Estimates, from a fitted model

For each compound: ML-estimated Debye temperature [K]; ML-estimated hardness [GPa]; ML-estimated energy of formation [eV/atom]; ML-estimated room-temperature thermal conductivity [W/(m K)]
Ga16Pt7Sc6, 300, 5.3, -0.82, 12.4
EuCuPTe4, 150, 1.7, -0.59, 1.07
Bi2Zn3, 160, 1.0, -0.02, 1.81
VFeP0.98Ge0.02, 590, 9, -0.75, 10.1
Y10Cr3Au6, 210, 2.9, -0.53, 2.07
Er3Os8C6, 320, 11, -0.23, 13.4
Ba4ZrAs4, 200, 2.8, -1.29, 0.93
SmBiRh, 200, 3.6, -0.85, 5.5